Every entry in this file is a machine-learned estimate of what the listed functional would return, not a calculated or measured result. Some random noise has been added.

The entry for a complex of one vacancy and two Zn and two Al on adjoining lattice sites in silicon (Si) (remark: all defects neutral) records the ML-estimated DFT-HSE06 total vacancy-dopant binding energy as 5.4 eV.
At the ML-estimated DFT-r2SCAN level, the segregation energy (minimum dopant energy over interface sites minus its energy within the semiconductor) for one Ti atom in an interstitial position at an interface site in the Sn (white tin)/Ge(111) stack (remark: an idealized interface) is -2.6 eV.
System: Tl(0001) on MgB2(10-11) with an amount of B equivalent to 0.88 ML trapped beneath the film (remark: this method has passed no lab check, and failed one on pairs that react); functional: ML-estimated r2SCAN+rVV10; relaxed work of adhesion: 1.03 J m⁻².
Modelling an extra Fe atom between lattice sites at the boundary between Si(110) and a film of Sc3RuC4 (remark: an idealized interface) with ML-estimated DFT-r2SCAN, one finds that the dopant segregation energy (best interface site relative to the semiconductor interior, negative if the interface is preferred) is -2.0 eV.
The table lists the ML-estimated DFT-HSE06 E_bind (positive if bound) for neutral defects for an In substitutional on B paired with an Al interstitial defect in zinc-blende boron nitride as 0.73 eV.
The association energy (neutral defects, isolated defects minus complex) that ML-estimated DFT-HSE06 assigns to a nearest-neighbor $\mathrm{Cu_{i}}$–$\mathrm{Zr_{Si}}$ pair in zinc blende SiGe (chemically ordered alloy) is 1.7 eV.
ML-estimated DFT-HSE06 puts the binding energy (drop in energy from two distant neutral defects to one neutral pair) for a defect pair in 1L MoTe2 with a single Mo vacancy next to a vacant Mo site at about 1.37 eV.
The ML-estimated DFT-r2SCAN functional places the segregation energy (energy change on moving the dopant from inside the semiconductor to its most stable interface site) for an extra Ti atom between lattice sites at the boundary between Si(100) and a film of PtZn (remark: an idealized interface) at about -1.9 eV.
Result for the Mn$_{\mathrm{i}}$–Co$_{\mathrm{i}}$ complex in Si, ML-estimated DFT-HSE06 level, pairing energy (positive if bound) for neutral pair from neutral constituents: 1.6 eV.
For the Be_Si substitutional defect at the Tm/SiGe(100) interface (remark: an idealized interface), the dopant segregation energy at the ML-estimated DFT-r2SCAN level of theory is -1.3 eV.
ML-estimated DFT-r2SCAN puts the energy of segregation (dopant at the optimal interface site minus dopant in the semiconductor) for Mg on the Si sublattice placed at the Ca5Ge3 (relaxed from COD 1525750)-on-Si(100) interface (remark: an idealized interface) at -2.61 eV.
In the case of 1L MoS2 containing the Te_S substitutional defect and substitutional Bi on the S site as nearest neighbours (remark: all defects neutral), the binding energy from ML-estimated DFT-HSE06 is 0.0 eV.
Applied to vanadium on Si's site next to interstitial Mo in diamond cubic Si (Fd-3m), ML-estimated DFT-HSE06 gives the pair binding energy (isolated defects minus complex) for neutral pair from neutral constituents as about 1.7 eV.
Based on ML-estimated DFT-r2SCAN, the impurity-modified work of separation for Cu(111)/NiGe(011) with 7.0e14 Cl atoms per square centimetre between film and substrate (remark: not checked against measurements) is estimated at 0.2 J m⁻².
In the case of substitutional Zn on the Si site at the boundary between SiGe(110) and a film of LaSi2 (ThSi2 type) (remark: an idealized interface), the solute segregation energy (energy with the dopant at its preferred interface site less that with it in the semiconductor) from ML-estimated DFT-r2SCAN is -1.5 eV.
